Calculated results with some random noise added

Within approximate HSE06, Re on Mo's site next to Se on S's site in 2H-MoS2 (P63/mmc) (remark: the donor level of Re_Mo is probably too deep) is found to have a binding energy of the -1 complex of -0.23 eV. Within approximate HSE06, the Zn-on-Al substitution with one Hf atom in place of a host Al atom as its nearest neighbour in α-Al2O3 is found to have a +2/+1 level, VBM-referenced of 0.35 eV. The V_Al-V_N pair in wurtzite AlN was studied in approximate HSE06, where its -1/-2 level, VBM-referenced equals 2.61 eV. Within approximate HSE06, a complex of La substituting for Ca and a vacancy on the Ca site in α-CaF2 is found to have an energy released by the reaction La_Ca(+1) + v_Ca(-2) → La_Ca–v_Ca(-1) of 1.15 eV. A complex of substitutional Y on the Hf site and substitutional Y on the Hf site at nearest-neighbour separation in HfSiO4 (I41/amd) was studied in approximate HSE06, where its binding energy of the pair in charge state 0 equals 0.37 eV. Within approximate HSE06, Al substituting for Si and N at a site normally held by O on neighbouring sites in zircon-type ZrSiO4 (remark: Al_Si–N_O(+4) has rearranged away from the named sites; N_O(+5) can rearrange into a lower defect; N_O(+5) may not be converged; the host may rearrange around N_O(+5)) is found to have an energy released by the reaction Al_Si(-1) + N_O(+5) → Al_Si–N_O(+4) of 4.23 eV. Interstitial W, q = +2 in LaAlO3 (R-3c) (rhombohedral, unpaired electrons: 2) was studied in approximate r2SCAN (remark: If the spin changes on the way, to 0 unpaired electrons, the barrier in r2SCAN could be as low as 1.05 eV, or lower if opposite spins part; If the spin changes on the way, to 0 unpaired electrons, the barrier in HSE06 could be as low as 1.02 eV, or lower if opposite spins part), where its migration barrier (along [1 2 -1]) equals 1.46 eV. Substitutional In on the Ga site in the first coordination shell of the Sn_Ga substitutional defect in beta-Ga2O3 (C2/m) was studied in approximate HSE06, where its neutral complex dissociation energy equals 0.09 eV. An O atom at an interstitial site beside Ge on the Zr site in monoclinic ZrO2 was studied in approximate HSE06, where its +1/0 level relative to the VBM equals 1.04 eV. A complex of an interstitial F atom and substitutional Si on the C site at nearest-neighbour separation in 4H-SiC was studied in approximate HSE06, where its CBM-referenced depth of ε(+3/+1) equals 2.42 eV. Within approximate HSE06, Sc substituting for Mg beside a Ga atom occupying a Mg site in rock-salt MgO is found to have a pair binding energy (Ga_Mg(-1) + Sc_Mg(0) → Ga_Mg–Sc_Mg(-1)) of 0.45 eV. Within approximate HSE06, the nearest-neighbour pair of the Sc monovacancy and Al occupying one Sc site in cubic Sc2O3 (Ia-3) is found to have a binding energy with pair and constituents neutral of 0.1 eV. Within approximate HSE06, N on C's site next to P on C's site in diamond is found to have a binding energy of the +2 complex of -0.9 eV. The 0 state of interstitially diffusing Sn in zinc-blende BAs was studied in approximate r2SCAN, where its long-range migration barrier (in all three dimensions) equals 2.93 eV. Within approximate HSE06, a complex of substitutional Y on the Hf site and a vacancy left by a missing O atom at nearest-neighbour separation in HfZrO4 (Pc) (an ordered alloy) is found to have a binding energy (positive if they attract) (between neutral defects) of 3.95 eV. Si on the As site beside B in place of one Ga atom in ZB GaAs was studied in approximate HSE06 (remark: B_Ga–Si_As(-1) can rearrange into a lower defect), where its binding energy for all-neutral constituents equals -0.01 eV. The nearest-neighbour configuration of the Sr_Hf substitutional defect and Y occupying one Hf site in monoclinic HfO2 was studied in approximate HSE06 (remark: the host may rearrange around Sr_Hf–Y_Hf(0); the host may rearrange around Sr_Hf(+1)), where its stabilization energy of the pair in Sr_Hf(+1) + Y_Hf(-1) → Sr_Hf–Y_Hf(0) equals 0.22 eV. Within approximate r2SCAN, Sn on interstitial sites [0] in zinc-blende AlAs is found to have an energy barrier for diffusion (excluding formation) (in all three dimensions) of 0.7 eV. The O_N-V_Ga complex in wurtzite GaN was studied in approximate HSE06, where its ε(0/-1) above the valence band maximum equals 1.36 eV. Interstitial magnesium diffusion in GaP (F-43m) (zinc-blende, charge +2) was studied in approximate r2SCAN, where its hopping barrier for long-range diffusion (in all three dimensions) equals 0.88 eV. Within approximate HSE06, the W-on-In substitution as a nearest neighbour of the V_In defect in bixbyite In2O3 (remark: the host may rearrange around W_In–v_In(+3)) is found to have a reaction energy gain for W_In(+3) + v_In(0) → W_In–v_In(+3) of 1.75 eV. The Al_Sn-Zn_Sn pair in rutile SnO2 was studied in approximate HSE06 (remark: the host may rearrange around Al_Sn–Zn_Sn(0)), where its binding energy (positive if they attract) (Al_Sn(0) + Zn_Sn(0) → Al_Sn–Zn_Sn(0)) equals 1.07 eV. As on interstitial sites carrying total charge -1 in garnet Y3Al5O12 was studied in approximate r2SCAN (remark: In r2SCAN a form with the displaced host atom further from the guest, or the host further rearranged, lies up to 0.4 eV below the lowest compact form; The lowest form's or the saddle's largest moves, in the smaller cell and then in HSE06, add up to over 0.8 Å, so HSE06's value is less sure), where its migration energy (in all three dimensions) equals 0.74 eV. C interstitial in TiSi2 (Fddd) (C54) was studied in approximate r2SCAN, where its energy barrier for diffusion (excluding formation) (along [1 0 0]) equals 1.34 eV. Within approximate HSE06, a complex of indium replacing a tin atom and an Y_Sn substitution in α-SnO is found to have a binding energy for all-neutral constituents of 1.67 eV. The Be_B-Si_B pair in h-BN (P63/mmc) was studied in approximate HSE06, where its pair binding energy for a Fermi level at mid-gap equals 1 eV. A complex of the Si_In substitutional defect and Te occupying one As site at nearest-neighbour separation in CuAu-I ordered InGaAs2 (P-4m2) (an ordered alloy) was studied in approximate HSE06, where its pair binding energy for a Fermi level at the conduction band's bottom equals -0.84 eV. Within approximate HSE06, Na on Zn's site next to Na on Zn's site in zinc-blende ZnS is found to have a charge-neutral pair binding energy of 1.57 eV. Interstitial Ta with charge +5 in YF3 (Pnma) (orthorhombic) was studied in approximate r2SCAN (remark: The lowest form's or the saddle's largest moves, in the smaller cell and then in HSE06, add up to over 0.8 Å, so HSE06's value is less sure), where its diffusion barrier (along [0 1 0]) equals 1.66 eV. Within approximate HSE06, an extra, interstitial lithium atom beside aluminum substituting for germanium in α-Ge is found to have a binding energy in the neutral charge state of 1.5 eV. Within approximate HSE06, the Sb-on-Si substitution with Bi at a site normally held by Si as its nearest neighbour in silicon is found to have a thermodynamic +2/+1 level above the valence band of 0.47 eV. Mo on the Nb site paired with a Nb vacancy in bcc Nb was studied in approximate r2SCAN, where its diffusion barrier (in all three dimensions) equals 0.58 eV.